Estimated by a model fitted to DFT

ML-r2SCAN+rVV10 predicts that body-centered cubic Nb(100) on a tetragonal WO$_{3}$(001) substrate (remark: this method failed a lab check: work of separation) has a work of separation of 2.16 J/m^2.

ML-r2SCAN+rVV10 gives cubic FeNi$_{3}$(100) on a matlockite-type CaHBr(001) substrate (remark: this method failed a lab check: work of separation) a work of separation of 0.34 J/m^2.

ML-r2SCAN+rVV10 predicts that hexagonal Cr$_{2}$AlC(0001) on a cubic AlP(100) substrate (remark: this method failed a lab check: work of separation) has a work of separation of 3.28 J/m^2.

ML-r2SCAN+rVV10 gives P63mc ZnO(10-10) on P63/mmc InGaO3(10-12) a work of separation of 1.23 J/m^2.